# Predictions of a model fitted to DFT for known or invented materials (not simulated directly)

Crystal	Symmetry	Theory	Work function [eV]
(101) CrTa11N12 surface	C2	ML-r²SCAN	4.21